Approximate values from a learned model for materials that may not exist (not first-principles results)

crystal  space group  theory  electrical resistivity at 300 K [uOhm cm]
SrHfP2  R3m  ML-r2SCAN meta-GGA  53
Ba2TbY4Ti2  Immm  ML-r2SCAN meta-GGA  157
ordered Hf0.25Ti0.75N  R-3m  ML-r2SCAN meta-GGA  23.2
Cs2Ra3Zr3Cd2Te7  R-3m  ML-r2SCAN meta-GGA  121
ScTiCo4  F-43m  ML-r2SCAN meta-GGA  32.9
TmCoGe2  Cmcm  ML-DFT (PBEsol)  24.3
Cs2H  P-3m1  ML-r2SCAN meta-GGA  32.2
SmCoIn5  P4/mmm  ML-r2SCAN meta-GGA  13.5
Cr4Sn9S2O6  P-1  ML-DFT (PBEsol)  61
AuZnGe  P213  ML-r2SCAN meta-GGA  30.2
ThCo2Si2  I4/mmm  ML-DFT (PBEsol)  17.2
SrAl3Ni5SbAu  P-6m2  ML-r2SCAN meta-GGA  14.7
LuThSn7PoIr6  I4mm  ML-PBEsol + SOC  70
Ta3WMo  C2/m  ML-PBEsol + SOC  12.5
Ta7Al9MoIr3  R-3m  ML-DFT (PBEsol)  57
Ca4Zn6InSn2Au7  Imm2  ML-r2SCAN meta-GGA  30.4
LaOs6Si4  P-6m2  ML-r2SCAN meta-GGA  53
AgGa6Al2  P-6m2  ML-r2SCAN meta-GGA  12.0
TiV3N4  Pm-3m  ML-DFT (PBEsol)  35.2
Ti4AsTe5  C2/m  ML-PBEsol + SOC  107
WPd4Ag  P1  ML-r2SCAN meta-GGA  20.9
YScTa2Ge2  P4mm  ML-r2SCAN meta-GGA  32.9
MnCu3  C2/m  ML-r2SCAN meta-GGA  7.7
V2Tc  P-3m1  ML-r2SCAN meta-GGA  7.6